Values estimated by a neural network.

[ML-DFT-HSE06] Ba2PtIrO6 (C2/m), (31-1) surface, from the bulk band edges: ionization energy = 5.41 eV
[an ML model of a dielectric-dependent hybrid with spin–orbit coupling] junction between sodium niobate and K0.5Na0.5NbO3, strained to KNb0.75Sb0.25O3 (001) (remark: this method failed a lab check): electron barrier from the first layer into the second = -0.16 eV
[ML-DFT-r2SCAN] amorphous Si-Ta-O (cation ratio Si:Ta = 51:49) (remark: a learned potential made the glass): formation energy = -2.92 eV/atom
[ML-r2SCAN+U] Ni2O6SrTe (#146), evaluated at temperature T = 300 K: isotopically pure lattice thermal conductivity = 5.0 W/(m K)